Surrogate-model predictions

compound & functional & remark & interfacial work of separation [J m⁻²] \\
\hline
Cs(110)/CsCuO(100) interface & ML-estimated r2SCAN+rVV10 & this method failed a lab check: work of separation & 0.4 \\
P42/nmc Nb4O5(201) on R-3m PtTe(0001) & ML-estimated r2SCAN+rVV10 & - & 1.1 \\